Surrogate-model predictions

crystal  symmetry  system  method  result
zinc-blende SiGe  F-43m  C on Si's site next to N on Ge's site, an ordered alloy  surrogate hybrid DFT (HSE06)  pair binding energy (Fermi level in the middle of the gap, isolated defects minus complex) 0.37 eV
wurtzite GaN  -  Ti(Ga)–Li(Ga) center  ML-estimated hybrid DFT (HSE06)  pair binding energy (Li(Ga)^{-} + Ti(Ga)^{+} -> (Li(Ga)-Ti(Ga))^{0}, isolated defects minus complex) 0.8 eV
tetragonal SrTiO3  I4/mcm  Cd on Sr's site next to Hf on Sr's site  estimated hybrid DFT (HSE06)  pair binding energy (Fermi level at the conduction band minimum, isolated defects minus complex) 0 eV
cubic C  No. 227  Zn(C)–Te(C) center  surrogate hybrid DFT (HSE06)  pair binding energy (neutral defects, isolated defects minus complex) 6.68 eV
zircon (ZrSiO4)  -  N(O)–Mg(Zr) center  ML-estimated hybrid DFT (HSE06)  pair binding energy (Mg(Zr)^{2-} + N(O)^{-} -> (Mg(Zr)-N(O))^{3-}, isolated defects minus complex) -1.03 eV
wurtzite AlN  P63mc  Mn on Al's site next to interstitial Cl  ML-hybrid DFT (HSE06)  pair binding energy (Mn(Al)^{-} + Cl(i)^{+} -> (Mn(Al)-Cl(i))^{0}, isolated defects minus complex) 1.41 eV
rutile SnO2  -  K(i)–Si(Sn) center  surrogate hybrid DFT (HSE06)  pair binding energy (Si(Sn)^{+} + K(i)^{+} -> (Si(Sn)-K(i))^{2+}, isolated defects minus complex) 0.13 eV
rutile TiO2  -  Te(O)–Sn(Ti) center  ML-hybrid DFT (HSE06)  pair binding energy (neutral defects, isolated defects minus complex) -0.06 eV
monoclinic HfO2  No. 14  K(i)–Be(Hf) center  ML-hybrid DFT (HSE06)  pair binding energy (Be(Hf)^{2-} + K(i)^{+} -> (Be(Hf)-K(i))^{-}, isolated defects minus complex) 1.72 eV
α-Al2O3  -  N(O)–I(O) center  ML-estimated hybrid DFT (HSE06)  pair binding energy (I(O)^{+} + N(O)^{3+} -> (I(O)-N(O))^{4+}, isolated defects minus complex) 0.17 eV
diamond cubic Si  -  O(Si)–Bi(Si) center  estimated hybrid DFT (HSE06)  pair binding energy (Fermi level at the conduction band minimum, isolated defects minus complex) 1.92 eV
HfZrO4  Pc  Al on Zr's site next to Zn on Hf's site, an ordered alloy  ML-hybrid DFT (HSE06)  pair binding energy (Fermi level in the middle of the gap, isolated defects minus complex) 0 eV
beta-Ga2O3  -  Cu(i)–Ca(Ga) center  estimated hybrid DFT (HSE06)  pair binding energy (Fermi level at the host's own trapped hole's level, isolated defects minus complex) 0.32 eV
diamond-cubic Ge  -  Cu(i)–Zn(Ge) center  ML-predicted hybrid DFT (HSE06)  pair binding energy (Fermi level at the conduction band minimum, isolated defects minus complex) 0.77 eV
wurtzite ZnO  P63mc  N on O's site next to Sc on Zn's site  surrogate hybrid DFT (HSE06)  pair binding energy (N(O)^{-} + Sc(Zn)^{+} -> (N(O)-Sc(Zn))^{0}, isolated defects minus complex) 0.75 eV
2H-MoS2  -  Be(Mo)–As(S) center  ML-hybrid DFT (HSE06)  pair binding energy (As(S)^{0} + Be(Mo)^{0} -> (As(S)-Be(Mo))^{0}, isolated defects minus complex) 1.36 eV
α-quartz GeO2  -  Ti(Ge)–Si(Ge) center  ML-hybrid DFT (HSE06)  pair binding energy (neutral defects, isolated defects minus complex) 0.01 eV
beta-Si3N4  -  Zr(Si)–C(Si) center  surrogate hybrid DFT (HSE06)  pair binding energy (C(Si)^{+} + Zr(Si)^{0} -> (C(Si)-Zr(Si))^{+}, isolated defects minus complex) 1.03 eV
hexagonal La2O3  No. 164  Cr(i)–Cd(La) center  ML-estimated hybrid DFT (HSE06)  pair binding energy (Cd(La)^{-} + Cr(i)^{3+} -> (Cd(La)-Cr(i))^{2+}, isolated defects minus complex) 1.31 eV
zinc-blende GaAs  F-43m  La on Ga's site next to Si on As's site  ML-predicted hybrid DFT (HSE06)  pair binding energy (La(Ga)^{0} + Si(As)^{-} -> (La(Ga)-Si(As))^{-}, isolated defects minus complex) -0.08 eV
Si2N2O  Cmc21  N on O's site next to Ni on Si's site  ML-hybrid DFT (HSE06)  pair binding energy (N(O)^{-} + Ni(Si)^{-} -> (N(O)-Ni(Si))^{2-}, isolated defects minus complex) -0.35 eV
3C-SiC  F-43m  Ti on C's site next to interstitial Na  ML-hybrid DFT (HSE06)  pair binding energy (neutral defects, isolated defects minus complex) 0.47 eV
α-quartz SiO2  -  S(O)–Fe(Si) center  estimated hybrid DFT (HSE06)  pair binding energy (Fe(Si)^{+} + S(O)^{+} -> (Fe(Si)-S(O))^{2+}, isolated defects minus complex) 2.36 eV
hexagonal BN  -  Li(B)–Ca(B) center  ML-hybrid DFT (HSE06)  pair binding energy (Ca(B)^{-} + Li(B)^{-} -> (Ca(B)-Li(B))^{2-}, isolated defects minus complex) 0.97 eV
ceria (CeO2)  -  Co(i)–Si(Ce) center  ML-hybrid DFT (HSE06)  pair binding energy (Si(Ce)^{0} + Co(i)^{0} -> (Si(Ce)-Co(i))^{0}, isolated defects minus complex) 1.16 eV
2H-WSe2  P63/mmc  Ca on W's site next to Mg on W's site  surrogate hybrid DFT (HSE06)  pair binding energy (Ca(W)^{-} + Mg(W)^{2-} -> (Ca(W)-Mg(W))^{3-}, isolated defects minus complex) 0.33 eV
monoclinic ZrO2  No. 14  La(Zr)–Fe(Zr) center  ML-estimated hybrid DFT (HSE06)  pair binding energy (Fe(Zr)^{2-} + La(Zr)^{-} -> (Fe(Zr)-La(Zr))^{3-}, isolated defects minus complex) -0.12 eV
cubic Y2O3  -  Li(Y)–C(O) center  surrogate hybrid DFT (HSE06)  pair binding energy (C(O)^{-} + Li(Y)^{2-} -> (C(O)-Li(Y))^{3-}, isolated defects minus complex) -0.41 eV
rock-salt MgO  -  H(i)–Cu(Mg) center  ML-predicted hybrid DFT (HSE06)  pair binding energy (Cu(Mg)^{0} + H(i)^{+} -> (Cu(Mg)-H(i))^{+}, isolated defects minus complex) 0.53 eV